Surrogate-model predictions

Task: estimate the surrogate hybrid DFT (HSE06) result for Si on O's site next to a vacancy of O in bixbyite In2O3 (space group Ia-3) (remark: shallow levels aren't counted).
Answer: transition level above valence band (+6/+4) 1.24 eV

Task: estimate the ML-hybrid DFT (HSE06) result for the Be interstitial next to the Fe interstitial in beta-Si3N4.
Answer: binding energy (positive if they attract) (Be_i(+2) + Fe_i(0) → Be_i–Fe_i(+2)) 0.65 eV

Task: estimate the surrogate hybrid DFT (HSE06) result for a Be substitutional on Y next to a Zn substitutional on Y in cubic Y2O3.
Answer: binding energy (positive if they attract) (Be_Y(-1) + Zn_Y(-3) → Be_Y–Zn_Y(-4)) -0.23 eV

Q: What does estimated hybrid DFT (HSE06) give for a Cl substitutional on As next to the Li interstitial in zinc-blende GaAs (remark: shallow levels aren't counted)?
A: The transition level below conduction band (+1/-1) is 0.04 eV.